# Properties predicted by machine learning for possibly hypothetical materials (not simulated directly)

According to ML-r2SCAN+rVV10, the Cs2TeBr6(100)/InNbO4(110) interface (remark: this method failed a lab check) has a W_sep of 0.32 J/m^2. At the ML-r2SCAN level, Sr3AlInO6 (space group R-3c, no. 167) shows a static εr of 12.8. At the ML-r2SCAN+rVV10 level, IrMn5 (space group Pmma) shows an estimated band gap of 0.00 eV. According to ML-r2SCAN, SrRh2Zn3 (space group Cmcm) has an estimated band gap of 0.00 eV. At the ML-HSE06 level, CsSc3F10 (space group Pmma, no. 51) shows an estimated band gap of 8.00 eV. According to ML-HSE06, N on Al's site in InAl7N8 (space group Cm) (remark: further charges may be stable) has a (0/+1) level relative to the valence band maximum of 1.95 eV. According to ML-HSE06+SOC, InxAl1−xAs (x = 0.75)/AlxGa1−xAs (x = 0.1875), strained to InP (001) (remark: this method failed a lab check) has an electron barrier from In0.75Al0.25As into Al0.1875Ga0.8125As of 0.18 eV. According to ML-r2SCAN, Ni4GaAl (space group P4/mmm, no. 123) has a B0 of 190 GPa. According to ML-PBE0, Ag2SnCrO6 (space group P4mm, no. 99) has a static εr of 13.6. At the ML-r2SCAN+rVV10 with HSE06 band edges level, a Tl(10-10) contact on Sb2TeSe2(0001) (remark: this method failed a lab check) shows a Schottky barrier height for electrons of -0.34 eV. At the ML-r2SCAN level, the interface between Ni3B and BAs(001) shows a specific interface energy γi of 1.22 J/m^2. According to ML-r2SCAN, LaRuC2 (space group P4_1, no. 76) has a B0 of 157 GPa. According to ML-r2SCAN+rVV10, the KErS2(10-14)/hexagonal CdSe(0001)A interface (remark: this method failed a lab check) has a W_sep of 0.64 J/m^2. At the ML-r2SCAN level, the (210) surface of Co6S (space group Pnma) shows an electron work function of 4.58 eV. At the ML-r2SCAN level, amorphous Si71Ti19Al10 oxide (remark: a learned potential made the glass) shows a static dielectric constant of 5.34. According to an ML model of a dielectric-dependent hybrid+SOC, LaxY1−xScO3 (x = 0.5)/BaSnxTi1−xO3 (x = 0.25), strained to SrZr0.25Sn0.75O3 (001) (remark: this method failed a lab check) has an electron barrier from La0.5Y0.5ScO3 into BaSn0.25Ti0.75O3 of -2.76 eV. According to ML-HSE06+SOC, Si/Si0.59375Ge0.3125Sn0.09375, strained to Si0.25Ge0.75 (001) (remark: this method failed a lab check) has a hole barrier from Si into Si0.59375Ge0.3125Sn0.09375 of -0.26 eV. At the ML-r2SCAN level, a neutral Zn vacancy in Ti4ZnC3 (space group P63/mmc) (Zn-rich) shows a defect formation energy of 1.70 eV. At the ML-r2SCAN+rVV10 level, a-Si34.8W3O29.2N33 (remark: a learned potential made the glass) shows a formation energy E_f of -1.80 eV atom⁻¹. According to ML-r2SCAN, Al5Ni4Ta amorphous alloy (remark: a learned potential made the glass) has a mass density of 6.88 g cm⁻³. At the ML-r2SCAN level, TiNiSi amorphous alloy (atomic ratio Ti:Ni:Si = 48:47:5) (remark: a learned potential made the glass; the modulus is about 15% above a fully relaxed glass's) shows a Young's modulus of elasticity of 116 GPa. According to ML-HSE06 with spin-orbit coupling where it matters, averaged at 300 K, over all directions, YBO2Te (space group Cmc2_1, no. 36) (carriers: holes) has a direction-averaged hole mass from HSE06 of 0.46 m₀. According to ML-r2SCAN with HSE06 band edges, the interface between PtIn2 and α-Ga2O3(11-20) (remark: this method failed a lab check) has a Schottky barrier height for electrons of 0.84 eV. At the ML-r2SCAN level, Al4IrSe3 (space group Cmmm, no. 65) shows a B0 of 56 GPa.